Machine-learning estimates, not calculations

* MAX-phase Zr₂InN(0001)/CuAu-type NbIr(101): ML-predicted r2SCAN+rVV10 work of separation per unit area 4.61 J/m²